# A fitted model's guesses for materials that may not exist

MgNiAgH6Pt10 (P3m1) by ML-r2SCAN meta-GGA -> reflectance at 650 nm 62.5 %
Sc2Ga3P3 (C2) by ML-r2SCAN meta-GGA -> reflectance at 650 nm 49.7 %
Sr2Zn9In (Cmmm) by ML-r2SCAN meta-GGA -> reflectance at 650 nm 69.1 %
BaMgNi (I4mm) by ML-r2SCAN meta-GGA -> reflectance at 650 nm 56.0 %
FSnSc (P3m1) by ML-r2SCAN meta-GGA -> reflectance at 650 nm 57.6 %
Tl5Se (C2/m) by ML-r2SCAN meta-GGA -> reflectance at 650 nm 55.7 %
ScTaCr (Imma) by ML-r2SCAN meta-GGA -> reflectance at 650 nm 57.7 %
Cu27Se20 (P-6m2) by ML-r²SCAN+rVV10 -> reflectance at 650 nm 23.2 %
Hf6Ga4Ge2Ru2Rh (P4/mbm) by ML-r2SCAN meta-GGA -> reflectance at 650 nm 50.5 %
La2As2TeS (I4/m) by ML-r²SCAN+rVV10 -> reflectance at 650 nm 41.2 %
La2Pd4TaIn3 (P-4m2) by ML-r2SCAN meta-GGA -> reflectance at 650 nm 57.4 %
CaZn4Sb12 (Fm-3m) by ML-r2SCAN meta-GGA -> reflectance at 650 nm 67.9 %
Sc3Al2Se4 (C2/m) by ML-r2SCAN meta-GGA -> reflectance at 650 nm 39.5 %
Hf2Pt2Ga (I4mm) by ML-r2SCAN meta-GGA -> reflectance at 650 nm 50.1 %
Pd2SnGe (P21) by ML-r2SCAN meta-GGA -> reflectance at 650 nm 62.6 %
Y3Pt3P2 (Pnma) by ML-r2SCAN meta-GGA -> reflectance at 650 nm 45.5 %
Ba2RhPdIn4 (Amm2) by ML-r2SCAN meta-GGA -> reflectance at 650 nm 52.3 %
W10Si3Te3 (P-3m1) by ML-r2SCAN meta-GGA -> reflectance at 650 nm 50.6 %
Sc2Bi (P42/nmc) by ML-r2SCAN meta-GGA -> reflectance at 650 nm 39.4 %
Hf3SiB4P6Se3 (P21/m) by ML-r2SCAN meta-GGA -> reflectance at 650 nm 36.3 %
Sc3Ga (Imm2) by ML-r2SCAN meta-GGA -> reflectance at 650 nm 52.3 %
YbFeZn2 (P-1) by ML-r2SCAN meta-GGA -> reflectance at 650 nm 60.6 %
La2In3Sb (Pmm2) by ML-r2SCAN meta-GGA -> reflectance at 650 nm 53.5 %
ClAmOS (P4/nmm) by ML-r2SCAN meta-GGA -> reflectance at 650 nm 16.0 %